Q: What does ML-r2SCAN+rVV10 with HSE06 band edges give for a PdTe₂ contact to ML phosphorene (remark: this method failed a lab check)?
A: The electron barrier is 0.8 eV.

Q: What does ML-r2SCAN+rVV10 with HSE06 band edges give for a Ta₂Se contact to ML PbI₂ (remark: this method failed a lab check)?
A: The electron barrier is -0.3 eV.